Surrogate-model predictions for possibly hypothetical materials

| compound | space group | system | functional | remark | result |
|---|---|---|---|---|---|
| BaFeGa2Ge | No. 123 | - | ML-r2SCAN | - | plasma frequency ωp 1.64 eV |
| Ca2ZnWO6 | No. 12 | Al on the Zn site | ML-HSE06 | further charges may be stable | (+1/0) level relative to the valence band maximum 3.92 eV |
| β-LaB5O9 | - | - | ML-HSE06 | - | shear modulus 59 GPa |
| melt-quenched amorphous W0.39Si0.26Ir0.25Hf0.1 | - | - | ML-r2SCAN | a learned potential made the glass; the modulus is about 15% above a fully relaxed glass's | elastic modulus 201 GPa |
| NbMoSr2F6 | P21/c | - | ML-r²SCAN+U+rVV10 | - | B0 66 GPa |
| VF2 | No. 59 | - | ML-r²SCAN+U | - | CBM effective mass 0.67 m_0 |
| Y3BBi | No. 10 | - | ML-r2SCAN | - | orientation-averaged linear expansion coefficient α(300 K) 10.3 ppm/K |
| IrGe4(10-10) (P3_121)/Mo2C(010) (Pbcn) | - | - | ML-r²SCAN+rVV10 | this method failed a lab check | interfacial work of separation 3.63 J m⁻² |
| amorphous In40Si37Ag23 oxide | - | - | ML-r²SCAN+rVV10 | a learned potential made the glass | ρ 5.28 g cm⁻³ |
| MgCuNiF6 | P-31c | - | ML-r²SCAN+U | without LO-TO splitting | top zone-centre optical mode 526 1/cm |
| glassy Si0.66Al0.19In0.15O1.83 | - | - | ML-r2SCAN | a learned potential made the glass | static dielectric constant ε0 5.72 |
| AlP/Al0.6875Ga0.3125As0.125P0.875 interface, strained to AlP (001) | - | - | ML-HSE06 + SOC | this method failed a lab check | hole barrier from AlP into Al0.6875Ga0.3125As0.125P0.875 -0.31 eV |